Machine-learning estimates, not calculations

Crystal, Theory, Remark, Work of separation [J/m²]
PdCoO2 (01−11) (delafossite type) covered by La (001), surrogate r2SCAN+rVV10, "this method has passed no lab check, and failed one on pairs that react", 3.9
rhombohedral Pd20Te7 (11-20)/cubic SrPd2 (100) stack, surrogate r2SCAN+rVV10, -, 2.25
Pnma Ir2Si(001) on F-43m ZnS(110), surrogate r2SCAN+rVV10, this method failed a lab check: work of separation, 1.85
P-6m2 ZrTe(10-11) on P3121 GeO2(10-10), surrogate r2SCAN+rVV10, this method failed a lab check: work of separation, 3.34
MoSi2-type TaNi2 (001)/cubic CaO (100) stack, surrogate r2SCAN+rVV10, this method failed a lab check: work of separation, 1.01
R-3m Sb(0001) on P-3m1 HfS2(0001), surrogate r2SCAN+rVV10, this method failed a lab check: work of separation, 0.3
orthorhombic CaAg (001)/tetragonal SrHCl (001) stack, surrogate r2SCAN+rVV10, this method failed a lab check: work of separation, 0.33
tetragonal Ti5Se4 (110)/cubic HfRu (100) stack, surrogate r2SCAN+rVV10, -, 2.7
orthorhombic ScSi (111)/MoSi2-type TaNi2 (001) stack, surrogate r2SCAN+rVV10, -, 3.76
hcp Lu (10-10)/rock-salt LiF (100) stack, surrogate r2SCAN+rVV10, this method failed a lab check: work of separation, 0.72
Fm-3m Co(111) on Cmcm LaRh(010), surrogate r2SCAN+rVV10, -, 2.55
Fm-3m Pd(100) on Cmcm Sr3Sn2O7(100), surrogate r2SCAN+rVV10, this method failed a lab check: work of separation, 1.13
cubic TiC (100)/hexagonal BaAg5 (10-10) stack, surrogate r2SCAN+rVV10, -, 1.32
CsCl-type TbZn (110)/cubic HfW2 (110) stack, surrogate r2SCAN+rVV10, -, 3.58
P4/mcc TaTe4(110) on Fm-3m Pt(111), surrogate r2SCAN+rVV10, -, 1.56
hexagonal WC (10-10)/rhombohedral Ba3Nb2O8 (01-12) stack, surrogate r2SCAN+rVV10, this method failed a lab check: work of separation, 0.78
P63/mmc Ta2AlC(0001) on Pnnm RuSb2(010), surrogate r2SCAN+rVV10, this method failed a lab check: work of separation, 2.99
rhombohedral BaSiF6 (11-20)/rhombohedral BaGeF6 (11-20) stack, surrogate r2SCAN+rVV10, -, 0.79
Fm-3m HfC(100) on Pm-3m YB6(110), surrogate r2SCAN+rVV10, -, 2.64
rhombohedral NaTmS2 (10-14)/cubic Li2AgSb (110) stack, surrogate r2SCAN+rVV10, -, 0.72
cubic FeCo (110)/hexagonal K3Sb (10-10) stack, surrogate r2SCAN+rVV10, this method failed a lab check: work of separation, 0.89
cubic SiC2N4 (100)/cubic MgSe2 (100) stack, surrogate r2SCAN+rVV10, -, 0.79
tetragonal TiAl3 (001)/hcp Lu (10-10) stack, surrogate r2SCAN+rVV10, -, 3.14
trigonal Ti3O (10-10)/orthorhombic Nb2C (100) stack, surrogate r2SCAN+rVV10, -, 4.2